Estimates from a network trained on simulations for real and hypothetical materials (not simulated directly):

Calculations on orthorhombic GaAlSiO₅ (space group Pnma) (at 300 K) with ML-DFT-r2SCAN yield an isotopically pure lattice thermal conductivity of 10 W/(m K).
With ML-r²SCAN+U, we obtain for MoPO4 (space group Cmcm) (at 300 K) an isotopically pure lattice thermal conductivity of 26 W/(m K).
With ML-r²SCAN+rVV10, we obtain for monoclinic Mg₅P₂Te₂ (space group P2₁/m) (temperature: 300) a mean lattice thermal conductivity with one isotope of each element at 300 K by the Boltzmann equation in r2SCAN of 1.3 W/(m K).
Calculations on trigonal Ca₂HgSe₃ (space group P3̄m1) (at 300 K) with ML-DFT-r2SCAN yield an isotopically pure lattice thermal conductivity of 1.2 W/(m K).
With ML-DFT-r2SCAN, we obtain for trigonal K₂RbAcU₂O₉ (space group P31m) (at 300 K) an isotopically pure lattice thermal conductivity of 2.0 W/(m K).
Calculations on rhombohedral GdBiO₃ (space group R3c) (at 300 K) with ML-DFT-r2SCAN yield an isotopically pure lattice thermal conductivity of 3.2 W/(m K).
Calculations on tetragonal Ca₂BN₂H (space group I4/mmm) (at 300 K) with ML-DFT-r2SCAN yield an isotopically pure lattice thermal conductivity of 8 W/(m K).
With ML-r²SCAN+rVV10, we obtain for monoclinic Hg₂PdBr₆ (space group P2₁/c) (at 300 K) an isotopically pure lattice thermal conductivity of 0.4 W/(m K).